Approximate values from a learned model for possibly hypothetical materials:

hexagonal SnV$_3$S$_6$ (tin vanadium sulfide) [P6$_3$/mcm], interstitial S ($\mathrm{S_{i}}$) diffusion, path: the easiest / ML-HSE06 on a learned potential's paths / migration barrier: 0.62 eV
hexagonal LaPt$_2$B (lanthanum platinum boride) [P6$_2$22], Pt vacancy ($\mathrm{v_{Pt}}$) diffusion, path: the easiest / ML-r2SCAN on a learned potential's paths / migration barrier: 1.31 eV
rhombohedral Al$_3$LuO$_6$ (aluminum lutetium oxide) [R$\bar{3}$], O vacancy ($\mathrm{v_{O}}$) diffusion, ion charge: -2, path: the easiest / ML-HSE06 on a learned potential's paths / migration barrier: 0.94 eV
Zr3B2 [P4/mbm], Zr migration by the vacancy mechanism, path: the easiest / ML-r2SCAN on a learned potential's paths / migration barrier: 1.47 eV
wurtz-stannite CdAg$_2$SiS$_4$, Ag vacancy ($\mathrm{v_{Ag}}$) diffusion, ion charge: 1, path: the easiest / ML-r2SCAN on a learned potential's paths / migration barrier: 0.50 eV
monoclinic TlUO$_{11}$N$_3$ [C2/c], Tl vacancy ($\mathrm{v_{Tl}}$) diffusion, ion charge: 1, path: the easiest / ML-r2SCAN on a learned potential's paths / migration barrier: 1.18 eV
CsOCN [Ima2], N migration by the vacancy mechanism, charge: 2, path: the easiest / ML-HSE06 on a learned potential's paths / migration barrier: 0.68 eV
MnSe [F-43m], Mn migration by the vacancy mechanism, charge: 2, path: the easiest / ML-HSE06 on a learned potential's paths / migration barrier: 0.82 eV
triclinic SnTiO$_4$ (tin titanium oxide) [P$\bar{1}$], O vacancy ($\mathrm{v_{O}}$) diffusion, ion charge: -2, path: the easiest / ML-r2SCAN on a learned potential's paths / migration barrier: 0.94 eV
Zn [Fm-3m], Zn migration by the interstitial mechanism, path: the easiest / ML-r2SCAN on a learned potential's paths / migration barrier: 0.01 eV
La6Ta2Ni3N12 [Cm], N migration by the vacancy mechanism, path: the easiest / ML-r2SCAN on a learned potential's paths / migration barrier: 1.07 eV
orthorhombic Bi$_2$GeO$_5$ [Pnma], O vacancy ($\mathrm{v_{O}}$) diffusion, ion charge: 2, path: the easiest / ML-HSE06 on a learned potential's paths / migration barrier: 0.48 eV
orthorhombic BTaO$_4$ [Pbcn], O vacancy ($\mathrm{v_{O}}$) diffusion, ion charge: -2, path: the easiest / ML-r2SCAN on a learned potential's paths / migration barrier: 1.35 eV
rhombohedral Sn$_3$La$_2$Sb$_6$ (tin lanthanum antimonide) [R$\bar{3}$m], Sb vacancy ($\mathrm{v_{Sb}}$) diffusion, path: the easiest / ML-r2SCAN+rVV10 on a learned potential's paths / migration barrier: 0.59 eV
double perovskite ReCoBa$_2$O$_6$, Re vacancy ($\mathrm{v_{Re}}$) diffusion, ion charge: 2, path: the easiest / ML-HSE06 on a learned potential's paths / migration barrier: 3.00 eV
Ba6ZrO8 [Fm-3m], O migration by the vacancy mechanism, charge: -2, path: the easiest / ML-HSE06 on a learned potential's paths / migration barrier: 1.10 eV
cubic CaSr$_3$S$_3$O [Fm$\bar{3}$m], Sr vacancy ($\mathrm{v_{Sr}}$) diffusion, ion charge: 2, path: the easiest / ML-r2SCAN+rVV10 on a learned potential's paths / migration barrier: 1.33 eV
tetragonal MgNi$_9$Ge$_2$ (magnesium nickel germanide) [P4/mmm], interstitial Mg ($\mathrm{Mg_{i}}$) diffusion, path: the easiest / ML-r2SCAN on a learned potential's paths / migration barrier: 0.63 eV
FeY7N8 [Cm], Y migration by the vacancy mechanism, charge: 3, path: the easiest / ML-HSE06 on a learned potential's paths / migration barrier: 2.41 eV
CaTe [Fm-3m], Ca migration by the interstitial mechanism, charge: 2, path: the easiest / ML-HSE06 on a learned potential's paths / migration barrier: 0.79 eV
orthorhombic Mn$_3$Os$_2$RuO$_9$ (manganese osmium ruthenium oxide) [P2$_1$2$_1$2$_1$], interstitial Mn ($\mathrm{Mn_{i}}$) diffusion, ion charge: 2, path: the easiest / ML-r2SCAN+U on a learned potential's paths / migration barrier: 1.20 eV
monoclinic InTaO$_4$ (indium tantalate) [P2/c], O vacancy ($\mathrm{v_{O}}$) diffusion, ion charge: -2, path: the easiest / ML-r2SCAN on a learned potential's paths / migration barrier: 1.26 eV
monoclinic C$_9$H$_9$BrO$_3$ [P2$_1$], O vacancy ($\mathrm{v_{O}}$) diffusion, ion charge: -2, path: the easiest / ML-r2SCAN on a learned potential's paths / migration barrier: 0.97 eV
monoclinic Re-Ga compound ReGa$_2$ [C2/m], Ga vacancy ($\mathrm{v_{Ga}}$) diffusion, path: the easiest / ML-HSE06 on a learned potential's paths / migration barrier: 0.57 eV